ML-r2SCAN shifted to the HSE06 gap predicts that O32 Sn12 Te1 Ti3 in Fmmm has a RI (long-wavelength limit) of 2.13. ML-r2SCAN+U shifted to the HSE06 gap gives Fe5 Mn1 O24 P6 in P1 a RI (long-wavelength limit) of 1.85. ML-r2SCAN+rVV10 shifted to the HSE06 gap gives Cs₃SbS₄ (cesium tetrathioantimonate) in Pnma a RI (long-wavelength limit) of 1.98. ML-r2SCAN+rVV10 shifted to the HSE06 gap gives Ca3MgS4 in Cmmm a RI (long-wavelength limit) of 2.17. ML-r2SCAN+rVV10 shifted to the HSE06 gap gives BaAs2S4 in P21/c a RI (long-wavelength limit) of 2.61. ML-r2SCAN+U shifted to the HSE06 gap gives Mg1 Mn6 O33 Sr6 W7 in P1̄ a RI (long-wavelength limit) of 2.13. ML-r2SCAN shifted to the HSE06 gap predicts that Bi3 N1 O17 Pb3 V3 in P1 has a RI (long-wavelength limit) of 2.25. ML-r2SCAN shifted to the HSE06 gap gives CdZrO₃ (cadmium zirconate) in R3̄c a RI (long-wavelength limit) of 2.09. ML-r2SCAN+rVV10 shifted to the HSE06 gap gives Cs2TeBr6 in Fm-3m a RI (long-wavelength limit) of 2.17. ML-r2SCAN shifted to the HSE06 gap predicts that Y6MnAu2S14 in P3 has a RI (long-wavelength limit) of 3.10. ML-r2SCAN+rVV10 shifted to the HSE06 gap gives CsBa2NaGe2S6 in Pc a RI (long-wavelength limit) of 2.15. ML-r2SCAN+rVV10 shifted to the HSE06 gap gives the potassium manganese tin oxide K₄Mn₃SnO₆ in P1 a RI (long-wavelength limit) of 1.96.